Estimated by a model fitted to DFT

| Crystal | Symmetry | Case | Method | Remark | Result |
|---|---|---|---|---|---|
| bulk hexagonal BN | - | arsenic on the boron site paired with an oxygen atom occupying a nitrogen site | ML-HSE06 | - | complex binding energy for total charge +2 -0.76 eV |
| α-quartz SiO2 | - | nearest-neighbor pair of S on the O site and a F atom occupying an O site | surrogate HSE06 | shallow levels aren't counted | ε(+1/-1) above the valence band maximum 5.11 eV |
| zinc-blende GaAs | - | Na_Ga-Si_As pair | ML-predicted HSE06 | - | binding energy of the complex formed via Na_Ga(0) + Si_As(-1) → Na_Ga–Si_As(-1) 0.43 eV |
| Hf0.5Zr0.5O2 in hafnia's polar orthorhombic form, with Hf and Zr in alternate (001) planes | - | S on O's site next to interstitial F | ML-predicted HSE06 | shallow levels aren't counted | +3/+1 thermodynamic level (from VBM) 1.76 eV |
| monoclinic HfO2 | P21/c | Ca on Hf's site next to interstitial vanadium (V, which isn't a vacancy) | ML-predicted hybrid DFT (HSE06) | - | complex binding energy (Ca(Hf)²⁻ + vanadiumᵢ⁻ ⇌ (Ca(Hf)-vanadiumᵢ)³⁻, isolated defects minus complex) -0.06 eV |
| β-Si3N4 | - | As_N bound to a nearest-neighbour N vacancy in charge state +3 | ML-predicted r2SCAN | - | migration energy 3.76 eV |
| litharge-type SnO | - | substitutional Zr on the Sn site and one Mo atom in place of a host Sn atom side by side | surrogate HSE06 | shallow levels aren't counted | +2/+1 thermodynamic level below the CBM 0.27 eV |
| diamond cubic Si | Fd3̄m | pair made of carbon in an interstitial position and vanadium in an interstitial position | ML-predicted HSE06 | - | E_b (positive means attraction) for (Cᵢ–vanadiumᵢ)[0] from Cᵢ[0] + vanadiumᵢ[0] 2.29 eV |